| Crystal | Method | Remark | Static dielectric constant |
|---|---|---|---|
| melt-quenched amorphous scandium-arsenic-tellurium-selenium (16 at.% Sc, 12 at.% As, 32 at.% Te and 40 at.% Se) | ML-DFT-r2SCAN | a learned potential made the glass | 20.3 |
| amorphous Si53Mo47 oxynitride with 28% N | ML-DFT-r2SCAN | a learned potential made the glass | 10.0 |
| amorphous Si57Hf24Al19 oxynitride with 65% N | ML-DFT-r2SCAN | a learned potential made the glass | 11.4 |
| amorphous Sn95Nb5 oxide | ML-DFT-r2SCAN | a learned potential made the glass | 15.1 |
| amorphous C51Si39W10 at 2.334 g/cm³ | ML-DFT-r2SCAN | a learned potential made the glass | 13.2 |
| melt-quenched amorphous Si$_{20.1}$Ge$_{5.3}$P$_{4.9}$Al$_{2.6}$O$_{67.1}$ | ML-DFT-r2SCAN | a learned potential made the glass | 4.30 |
| melt-quenched amorphous Al$_{27.6}$In$_{9.1}$Ti$_{2.8}$O$_{60.6}$ | ML-DFT-r2SCAN | a learned potential made the glass | 11.1 |
| melt-quenched amorphous Zr$_{10.2}$W$_{8.5}$Nb$_{8.2}$Si$_{2.3}$O$_{70.8}$ | ML-DFT-r2SCAN | a learned potential made the glass | 14.4 |
| melt-quenched amorphous Si$_{19.2}$B$_{13.7}$Al$_{3.3}$O$_{63.8}$ | ML-DFT-r2SCAN | a learned potential made the glass | 3.81 |
| melt-quenched amorphous Zr$_{19.2}$Al$_{14.1}$In$_{2.9}$O$_{63.8}$ | ML-DFT-r2SCAN | a learned potential made the glass | 17.3 |
| melt-quenched amorphous Si$_{25.6}$Al$_{15.7}$O$_{27}$N$_{31.7}$ | ML-DFT-r2SCAN | a learned potential made the glass | 8.0 |
| melt-quenched amorphous Al$_{23.7}$Y$_{11.6}$Na$_{7.8}$O$_{56.9}$ | ML-DFT-r2SCAN | a learned potential made the glass | 10.6 |
| melt-quenched amorphous B$_{36}$Sc$_4$O$_{60}$ | ML-DFT-r2SCAN | a learned potential made the glass | 4.52 |
| melt-quenched amorphous Zr$_{30.1}$Y$_{5.2}$Hf$_{4.4}$O$_{27.8}$N$_{32.6}$ | ML-DFT-r2SCAN | a learned potential made the glass | 28.1 |
| amorphous Al60Hf40 oxide | ML-DFT-r2SCAN | a learned potential made the glass | 12.9 |
| melt-quenched amorphous Zr$_{17.5}$Al$_{14.2}$Lu$_{4.7}$O$_{63.5}$ | ML-DFT-r2SCAN | a learned potential made the glass | 16.6 |
| amorphous Sn46P32Ga22 oxide | ML-DFT-r2SCAN | a learned potential made the glass | 9.8 |
| melt-quenched amorphous In$_{26.9}$Zn$_{12.6}$Hf$_{2.5}$O$_{58}$ | ML-DFT-r2SCAN | a learned potential made the glass | 15.9 |
| melt-quenched amorphous Hf$_{19.8}$Ta$_{9.7}$Nb$_{1.9}$O$_{68.6}$ | ML-DFT-r2SCAN | a learned potential made the glass | 19.1 |
| amorphous Zr58Zn34Bi8 oxide | ML-DFT-r2SCAN | a learned potential made the glass | 22.1 |
| melt-quenched amorphous zinc-arsenic-selenium (42 at.% Zn, 8 at.% As and 50 at.% Se) | ML-DFT-r2SCAN | a learned potential made the glass | 12.5 |
| amorphous Zn62Si38 oxide | ML-DFT-r2SCAN | a learned potential made the glass | 8.6 |
| melt-quenched amorphous germanium-arsenic-selenium (34 at.% Ge, 27 at.% As and 39 at.% Se) | ML-DFT-r2SCAN | a learned potential made the glass | 15.2 |
| amorphous Zr45Si31Ga24 oxide | ML-DFT-r2SCAN | a learned potential made the glass | 12.6 |